Rough figures, taken from calculations and perturbed at random

Compound; Space group; Case; Functional; Result
monoclinic hafnium oxide; P21/c, #14; silicon–lutetium defect pair (Si(Hf)–Lu(Hf)); approximate DFT-HSE06; complex binding energy (Lu(Hf)′ + Si(Hf)^{•} → (Lu(Hf)–Si(Hf))^{×}, positive = bound) 0.46 eV
quartz (silica); P3221, #154; gallium–arsenic defect pair (Ga(Si)–As(Si)); approximate DFT-HSE06; complex binding energy (As(Si)′ + Ga(Si)′ → (As(Si)–Ga(Si))′′, positive = bound) -0.77 eV